Surrogate-model predictions for known or invented materials (not first-principles results):

With ML-DFT (r2SCAN), we obtain for ScTi2TaN4 (space group P2/m) a solar absorptance of an opaque sample of 22.1 %.